{"formula": "MgSnO2(OH)2", "sg": "C2/m, monoclinic", "xc": "ML-HSE06", "estimated E_g [eV]": 4.81}
{"formula": "Hf2TiC3", "sg": "P-3m1", "xc": "ML-HSE06", "estimated E_g [eV]": 0.00}
{"formula": "Sr2AgWO6", "sg": "P21/c", "xc": "ML-HSE06", "estimated E_g [eV]": 1.48}
{"formula": "Sm2SnS5", "sg": "Pbam, orthorhombic", "xc": "ML-GW (G0W0@r²SCAN)", "remark": "4f levels left out", "estimated E_g [eV]": 0.86}
{"formula": "InPaF6", "sg": "Fm-3m, cubic", "xc": "ML-HSE06", "estimated E_g [eV]": 3.85}
{"formula": "SiTe8Se7O32", "sg": "P1, triclinic", "xc": "ML-HSE06", "estimated E_g [eV]": 4.42}
{"formula": "Hg2TlBr", "sg": "Cmcm, orthorhombic", "xc": "ML-HSE06", "estimated E_g [eV]": 0.00}
{"formula": "Y8MnFe4Sc2AlO24", "sg": "P21/c, monoclinic", "xc": "ML-HSE06", "estimated E_g [eV]": 2.59}
{"formula": "Zn75Al4Cr25N104", "sg": "P1, triclinic", "xc": "ML-HSE06", "estimated E_g [eV]": 1.61}
{"formula": "BeGeN2", "sg": "Pmc21, orthorhombic", "xc": "ML-HSE06", "estimated E_g [eV]": 4.76}
{"formula": "CaAg2Au4", "sg": "I4/mmm, tetragonal", "xc": "ML-HSE06", "estimated E_g [eV]": 0.00}
{"formula": "SrPdBi", "sg": "I41md", "xc": "ML-HSE06", "estimated E_g [eV]": 0.00}